{"compound": "Li2In2B2P4O16(OH)2", "space_group": "P-1", "method": "ML-r2SCAN", "predicted E_g (direct) [eV]": 5.3}